Machine-learning estimates, not calculations

GeO2 (P42/mnm), migration of the Se_O–Vac_O pair, rutile, doubly positive by ML-DFT-r2SCAN -> migration barrier 2.74 eV
Si, Sr_i diffusion, doubly positive by ML-estimated DFT-HSE06 -> migration barrier 1.55 eV
yttrium aluminum oxide Y3Al5O12 (Ia-3d), migration of the S_O–Vac_O pair, garnet, doubly positive by estimated DFT-r2SCAN -> migration barrier 1.9 eV
zinc selenide ZnSe, Cr_i diffusion, doubly positive by ML-estimated DFT-r2SCAN -> migration barrier 0.66 eV
yttrium oxide Y2O3 (Ia-3), Na_i diffusion, bixbyite, singly positive by ML-DFT-r2SCAN -> migration barrier 1.36 eV
aluminum nitride AlN, As_i diffusion, net charge 0 by estimated DFT-r2SCAN -> migration barrier 1.1 eV
molybdenum sulfide MoS2 (P63/mmc), Ga_i diffusion, bulk 2H, triply positive by estimated DFT-r2SCAN -> migration barrier 1.13 eV
YOF (R-3m), As_i diffusion, rhombohedral, singly negative by estimated DFT-r2SCAN -> migration barrier 1.23 eV
Ge, migration of the Ba_Ge–Vac_Ge pair, doubly negative by surrogate DFT-r2SCAN -> migration barrier 2.23 eV
zirconium oxide ZrO2 (P42/nmc), He_i diffusion, tetragonal, net charge 0 by ML-estimated DFT-HSE06 -> migration barrier 1.16 eV
SiC (P63mc), migration of the Zr_Si–Vac_Si pair, 4H, singly negative by ML-estimated DFT-HSE06 -> migration barrier 4.27 eV
tungsten sulfide WS2 (P63/mmc), Sn_i diffusion, bulk 2H, net charge 0 by surrogate DFT-HSE06 -> migration barrier 1.15 eV